Estimates for ideal, clean interfaces

Calculations on a HfGe2 (010)/Cu2HgSiS4 (010) junction with surrogate r2SCAN+rVV10 (remark: this method failed a lab check: work of separation) yield a work of separation of 1.26 J m-2.